A fitted model's guesses for real and hypothetical materials (not first-principles results):

Pt2Si (101) (I4/mmm)/BeTe (110) (F-43m) Schottky contact; ML-r²SCAN+rVV10 with HSE06 band edges (remark: this method failed a lab check); barrier height ΦBn 1.7 eV
Pm-3m HoTl(110) on Fm-3m Ar(110); ML-r²SCAN+rVV10 with HSE06 band edges (remark: this method failed a lab check; 4f levels left out); barrier height ΦBn 2.7 eV
P63/mmc Ru(10-10) on Ia-3 Dy2O3(110); ML-r²SCAN+rVV10 with HSE06 band edges (remark: this method failed a lab check; 4f levels left out); barrier height ΦBn 2.0 eV
Hf2S (0001) (P63/mmc)/BaTiO3 (11-20) (R3m) Schottky contact; ML-r²SCAN+rVV10 with HSE06 band edges (remark: this method failed a lab check); barrier height ΦBn 0.2 eV
R-3m Bi(0001) on Ia-3 Dy2O3(110); ML-r²SCAN+rVV10 with HSE06 band edges (remark: this method failed a lab check; 4f levels left out); barrier height ΦBn 2.8 eV
ZrRu (100) (Pm-3m)/MgTe2 (100) (Pa-3) Schottky contact; ML-r²SCAN+rVV10 with HSE06 band edges (remark: this method failed a lab check); barrier height ΦBn 0.9 eV
HoTe (100) (Fm-3m)/Bi2Al4O9 (001) (Pbam) Schottky contact; ML-r²SCAN+rVV10 with HSE06 band edges (remark: this method failed a lab check; 4f levels left out); barrier height ΦBn 0.9 eV
PtTe2 (0001) (P-3m1)/SrSiO3 (11-1) (C2/c) Schottky contact; ML-r²SCAN+rVV10 with HSE06 band edges (remark: this method failed a lab check); barrier height ΦBn 2.6 eV
Ir3Si (001) (I4/mcm)/PbTiO3 (100) (P4mm) Schottky contact; ML-r²SCAN+rVV10 with HSE06 band edges (remark: this method failed a lab check); barrier height ΦBn 0.8 eV
Hf3Ge (110) (P42/n)/GaSe (0001) (P63/mmc) Schottky contact; ML-r²SCAN+rVV10 with HSE06 band edges (remark: this method failed a lab check); barrier height ΦBn 1.2 eV
Sc5Ge3 (0001) (P63/mcm)/ZnS (110) (F-43m) Schottky contact; ML-r²SCAN+rVV10 with HSE06 band edges (remark: this method failed a lab check); barrier height ΦBn 1.0 eV
Pnma Cr3C2(100) on R-3m Th3N4(0001); ML-r²SCAN+rVV10 with HSE06 band edges (remark: this method failed a lab check); barrier height ΦBn 0.6 eV
Ti5Se4 (100) (I4/m)/ZnGeN2 (010) (Pna21) Schottky contact; ML-r²SCAN+rVV10 with HSE06 band edges (remark: this method failed a lab check); barrier height ΦBn 1.1 eV
NbAs2 (001) (C2/m)/YScO3 (100) (Pnma) Schottky contact; ML-r²SCAN+rVV10 with HSE06 band edges (remark: this method failed a lab check); barrier height ΦBn 2.1 eV
Ta3B2 (100) (P4/mbm)/LiO (10-10) (P63/mmc) Schottky contact; ML-r²SCAN+rVV10 with HSE06 band edges (remark: this method failed a lab check); barrier height ΦBn 1.9 eV
Cu (111) (Fm-3m)/CrN (100) (Fm-3m) Schottky contact; ML-r²SCAN+rVV10 with HSE06 band edges (remark: this method failed a lab check); barrier height ΦBn 0.4 eV
FeNi (100) (P4/mmm)/LaScO3 (100) (Pnma) Schottky contact; ML-r²SCAN+rVV10 with HSE06 band edges (remark: this method failed a lab check); barrier height ΦBn 2.0 eV
Im-3m Nb(110) on I41/a HfGeO4(001); ML-r²SCAN+rVV10 with HSE06 band edges (remark: this method failed a lab check); barrier height ΦBn 1.6 eV
ErSb (100) (Fm-3m)/BaTiO3 (11-20) (R3m) Schottky contact; ML-r²SCAN+rVV10 with HSE06 band edges (remark: this method failed a lab check; 4f levels left out); barrier height ΦBn 0.2 eV
FeRh (110) (Pm-3m)/ZrO2 (100) (P42/nmc) Schottky contact; ML-r²SCAN+rVV10 with HSE06 band edges (remark: this method failed a lab check); barrier height ΦBn 1.9 eV
Nb3B2 (100) (P4/mbm)/CaCl2 (010) (Pnnm) Schottky contact; ML-r²SCAN+rVV10 with HSE06 band edges (remark: this method failed a lab check); barrier height ΦBn 2.3 eV
MnIr (112) (P4/mmm)/Lu2Sn2O7 (110) (Fd-3m) Schottky contact; ML-r²SCAN+rVV10 with HSE06 band edges (remark: this method failed a lab check); barrier height ΦBn 1.3 eV
TaNi2 (110) (I4/mmm)/ScAlN2 (100) (Pmc21) [wurtzite (11-20)] Schottky contact, coincidence cell 4; ML-r²SCAN+rVV10 with HSE06 band edges (remark: this method failed a lab check); barrier height ΦBn 1.9 eV
NiAl (110) (Pm-3m)/K2S (110) (Fm-3m) Schottky contact; ML-r²SCAN+rVV10 with HSE06 band edges (remark: this method failed a lab check); barrier height ΦBn 0.7 eV
TaSb2 (001) (C2/m)/GaSb (110) (F-43m) Schottky contact; ML-r²SCAN+rVV10 with HSE06 band edges (remark: this method failed a lab check); barrier height ΦBn 0.6 eV
Cu (110) (Fm-3m)/K3Bi (0001) (P63/mmc) Schottky contact, coincidence cell 2; ML-r²SCAN+rVV10 with HSE06 band edges (remark: this method failed a lab check); barrier height ΦBn -0.4 eV
NbB (010) (Cmcm)/ZnAs (001) (Pbca) Schottky contact; ML-r²SCAN+rVV10 with HSE06 band edges (remark: this method failed a lab check); barrier height ΦBn 0.7 eV
W (110) (Pm-3n)/SrSnO3 (001) (Pnma) Schottky contact; ML-r²SCAN+rVV10 with HSE06 band edges (remark: this method failed a lab check); barrier height ΦBn 0.0 eV
WC (10-10) (P-6m2)/CuAlO2 (01-12) (R-3m) Schottky contact; ML-r²SCAN+rVV10 with HSE06 band edges (remark: this method failed a lab check); barrier height ΦBn 2.2 eV
Pm-3m LaCd(110) on Fm-3m SrO(100); ML-r²SCAN+rVV10 with HSE06 band edges (remark: this method failed a lab check); barrier height ΦBn 0.6 eV
Zr (0001) (P63/mmc)/GeTe (11-20) (R3m) Schottky contact; ML-r²SCAN+rVV10 with HSE06 band edges (remark: this method failed a lab check); barrier height ΦBn 0.4 eV
C2/m Ni3Sn4(001) on F-43m AlAs(110); ML-r²SCAN+rVV10 with HSE06 band edges (remark: this method failed a lab check); barrier height ΦBn 1.0 eV